{"compound": "amorphous SiO2/HfO2 with a mixed-oxide dipole layer (50% Lu, 50% Pr)", "method": "ML-r2SCAN meta-GGA", "remark": "a learned potential made the glass; this method failed a lab check; the HfO2 is largely crystalline", "ΔVT [V]": -0.43}
{"compound": "amorphous SiO2/HfO2 with a mixed-oxide dipole layer (75% Po, 25% Bi)", "method": "ML-r2SCAN meta-GGA", "remark": "a learned potential made the glass; this method failed a lab check; the HfO2 is largely crystalline", "ΔVT [V]": -0.82}
{"compound": "amorphous SiO2/HfO2 with a mixed-oxide dipole layer (50% Gd, 50% Zr)", "method": "ML-r2SCAN meta-GGA", "remark": "a learned potential made the glass; this method failed a lab check; the HfO2 is largely crystalline", "ΔVT [V]": -0.26}
{"compound": "amorphous SiO2/HfO2 with an oxide layer of 50% Dy and 50% Zr, at 10.9×10¹⁴ cations/cm²", "method": "ML-r2SCAN meta-GGA", "remark": "a learned potential made the glass; this method failed a lab check; the HfO2 is largely crystalline", "ΔVT [V]": -0.23}
{"compound": "amorphous SiO2/HfO2 with an oxide layer of 75% Dy and 25% Li", "method": "ML-r2SCAN meta-GGA", "remark": "a learned potential made the glass; this method failed a lab check; the HfO2 is largely crystalline", "ΔVT [V]": -0.57}
{"compound": "amorphous SiO2/HfO2 with a mixed-oxide dipole layer (50% W, 50% Mg)", "method": "ML-r2SCAN meta-GGA", "remark": "a learned potential made the glass; this method failed a lab check; the HfO2 is largely crystalline", "ΔVT [V]": -0.21}
{"compound": "amorphous SiO2/HfO2 stack with a layer of rubidium oxide at a cation areal density of 10.9×10¹⁴ cm⁻²", "method": "ML-r2SCAN meta-GGA", "remark": "a learned potential made the glass; this method failed a lab check; the HfO2 is largely crystalline", "ΔVT [V]": -2.19}
{"compound": "amorphous SiO2/HfO2 with a mixed-oxide dipole layer (50% Nb, 50% Tl)", "method": "ML-r2SCAN meta-GGA", "remark": "a learned potential made the glass; this method failed a lab check; the HfO2 is largely crystalline", "ΔVT [V]": -0.64}
{"compound": "amorphous SiO2/HfO2 with a mixed-oxide dipole layer (75% Nb, 25% Pr)", "method": "ML-r2SCAN meta-GGA", "remark": "a learned potential made the glass; this method failed a lab check; the HfO2 is largely crystalline", "ΔVT [V]": -0.26}
{"compound": "amorphous SiO2/HfO2 with a mixed-oxide dipole layer (50% Ac, 50% Tm)", "method": "ML-r2SCAN meta-GGA", "remark": "a learned potential made the glass; this method failed a lab check; the HfO2 is largely crystalline", "ΔVT [V]": -0.43}
{"compound": "amorphous SiO2/HfO2 with an oxide layer of 75% Nd and 25% Mg", "method": "ML-r2SCAN meta-GGA", "remark": "a learned potential made the glass; this method failed a lab check; the HfO2 is largely crystalline", "ΔVT [V]": -0.54}
{"compound": "amorphous SiO2/HfO2 with an oxide layer of 75% Yb and 25% Hf", "method": "ML-r2SCAN meta-GGA", "remark": "a learned potential made the glass; this method failed a lab check; the HfO2 is largely crystalline", "ΔVT [V]": -0.22}
{"compound": "amorphous SiO2/HfO2 with an oxide layer of 75% Pb and 25% Sc", "method": "ML-r2SCAN meta-GGA", "remark": "a learned potential made the glass; this method failed a lab check; the HfO2 is largely crystalline", "ΔVT [V]": -0.76}
{"compound": "amorphous SiO2/HfO2 with an oxide layer of 75% Ge and 25% Pr", "method": "ML-r2SCAN meta-GGA", "remark": "a learned potential made the glass; this method failed a lab check; the HfO2 is largely crystalline", "ΔVT [V]": -0.22}
{"compound": "amorphous SiO2/HfO2 with an oxide layer of 75% Bi and 25% B", "method": "ML-r2SCAN meta-GGA", "remark": "a learned potential made the glass; this method failed a lab check; the HfO2 is largely crystalline", "ΔVT [V]": -0.70}
{"compound": "amorphous SiO2/HfO2 stack with a layer of actinium oxide at a cation areal density of 3.6×10¹⁴ cm⁻²", "method": "ML-r2SCAN meta-GGA", "remark": "a learned potential made the glass; this method failed a lab check; the HfO2 is largely crystalline", "ΔVT [V]": -0.60}
{"compound": "amorphous SiO2/HfO2 with an oxide layer of 50% Tb and 50% Tl, at 3.6×10¹⁴ cations/cm²", "method": "ML-r2SCAN meta-GGA", "remark": "a learned potential made the glass; this method failed a lab check; the HfO2 is largely crystalline", "ΔVT [V]": -0.80}
{"compound": "amorphous SiO2/HfO2 with a mixed-oxide dipole layer (75% In, 25% Gd)", "method": "ML-r2SCAN meta-GGA", "remark": "a learned potential made the glass; this method failed a lab check; the HfO2 is largely crystalline", "ΔVT [V]": -0.22}
{"compound": "a-SiO2/a-HfO2 (oxide layer: 50% V + 50% Ti, 3.6×10¹⁴ cations/cm²)", "method": "ML-r2SCAN meta-GGA", "remark": "a learned potential made the glass; this method failed a lab check; the HfO2 is largely crystalline", "ΔVT [V]": -0.21}
{"compound": "amorphous SiO2/HfO2 with a mixed-oxide dipole layer (75% Ni, 25% Sc)", "method": "ML-r2SCAN meta-GGA", "remark": "a learned potential made the glass; this method failed a lab check; the HfO2 is largely crystalline", "ΔVT [V]": -0.32}
{"compound": "a-SiO2/indium oxide/a-HfO2 heterostructure", "method": "ML-r2SCAN meta-GGA", "remark": "a learned potential made the glass; this method failed a lab check; the HfO2 is largely crystalline", "ΔVT [V]": -0.17}
{"compound": "amorphous SiO2/HfO2 with a mixed-oxide dipole layer (50% Pr, 50% Nb)", "method": "ML-r2SCAN meta-GGA", "remark": "a learned potential made the glass; this method failed a lab check; the HfO2 is largely crystalline", "ΔVT [V]": -0.34}
{"compound": "amorphous SiO2/HfO2 with a mixed-oxide dipole layer (50% Rb, 50% Mg)", "method": "ML-r2SCAN meta-GGA", "remark": "a learned potential made the glass; this method failed a lab check; the HfO2 is largely crystalline", "ΔVT [V]": -1.32}
{"compound": "a-SiO2/strontium oxide/a-HfO2 heterostructure", "method": "ML-r2SCAN meta-GGA", "remark": "a learned potential made the glass; this method failed a lab check; the HfO2 is largely crystalline", "ΔVT [V]": -1.15}